Predictions of a model fitted to DFT for known or invented materials (not simulated directly)

Pnma CaTiO3(100) on R-3m KPrS2(10-14) by ML-r2SCAN+rVV10 with HSE06 band edges (remark: 4f levels left out) -> valence offset (film less substrate) -2.00 eV
monoclinic Y2Se3 in Cc, #9, (0 1 0) facet by ML-r2SCAN+rVV10 -> surface energy 0.76 J/m2
ZnO/Al0.3125Ga0.6875N on Al0.6875Ga0.3125N(0001) by ML-HSE06+SOC (remark: this method failed a lab check) -> electron barrier from the first layer into the second 0.79 eV
rhombohedral Ga3Al4B3N10 in R-3m, #166 by an ML model of an optimally tuned hybrid -> predicted band gap 3.99 eV